Estimated by a model fitted to DFT

tetragonal AlGaAs2 (112) [zincblende (110)] on tetragonal PZT 50/50 (100) [perovskite (110)] was studied in surrogate r2SCAN+rVV10, where its work of separation per unit area equals 1.61 J/m^2.
Within surrogate r2SCAN+rVV10, cubic lutetium monosulfide (100) on cubic sodium chloride (100) (remark: this method failed a lab check: work of separation) is found to have a work of separation per unit area of 0.93 J/m^2.
Within surrogate r2SCAN+rVV10, hcp osmium (10-10) on tetragonal Sr2ZnN2 (110) (remark: this method failed a lab check: work of separation) is found to have a work of separation per unit area of 2.14 J/m^2.
Within surrogate r2SCAN+rVV10, the magnesium carbonate (10−14) (calcite structure)/bismuth (0001) interface (remark: this method failed a lab check: a work of adhesion's change between two substrates) is found to have an interface separation energy of 0.26 J/m^2.
tetragonal Nb3Si2 (100) on tetragonal Hf5Te4 (110) was studied in surrogate r2SCAN+rVV10, where its work of separation per unit area equals 2.04 J/m^2.
Within surrogate r2SCAN+rVV10, Pm-3m MgAu(110) on Pm-3m FeNi3(110) is found to have a work of separation per unit area of 2.82 J/m^2.
Within surrogate r2SCAN+rVV10, the barium oxide (001) (rock salt structure)/titanium aluminide (101) interface (remark: this method failed a lab check: a work of adhesion's change between two substrates) is found to have an interface separation energy of 1.12 J/m^2.
Within surrogate r2SCAN+rVV10, C15 MgCu2 (100) on cubic barium selenide (100) (remark: this method failed a lab check: work of separation) is found to have a work of separation per unit area of 1.17 J/m^2.
fluorite-type praseodymium dihydride (111) on cubic SiGe (110) was studied in surrogate r2SCAN+rVV10 (remark: this method failed a lab check: work of separation), where its work of separation per unit area equals 1.8 J/m^2.
tetragonal calcium peroxide (001) on orthorhombic potassium triselenide (010) was studied in surrogate r2SCAN+rVV10, where its work of separation per unit area equals 0.49 J/m^2.
Within surrogate r2SCAN+rVV10, orthorhombic chrome carbide (001) on tetragonal copper indium diselenide (103) (remark: this method failed a lab check: work of separation) is found to have a work of separation per unit area of 2.64 J/m^2.
Within surrogate r2SCAN+rVV10, Sr(111) on HfO2(001) (tetragonal zirconia structure) (remark: this method failed a lab check: a work of adhesion's change between two substrates) is found to have an interface separation energy of 1.27 J/m^2.
Within surrogate r2SCAN+rVV10, rhombohedral Pt2Te3 (0001) on rhombohedral indium monoselenide (0001) (remark: this method failed a lab check: work of separation) is found to have a work of separation per unit area of 0.3 J/m^2.
Pnma Co2Si(001) on P6/mmm MgB2(10-11) was studied in surrogate r2SCAN+rVV10, where its work of separation per unit area equals 3.45 J/m^2.
Within surrogate r2SCAN+rVV10, rhombohedral HgIn (01-12) on cubic TiW (100) [bcc (100)] is found to have a work of separation per unit area of 2.56 J/m^2.
Within surrogate r2SCAN+rVV10, P63/m Nb3S4(11-20) on P63/mmc Mg3BN3(10-12) (remark: this method failed a lab check: work of separation) is found to have a work of separation per unit area of 2.04 J/m^2.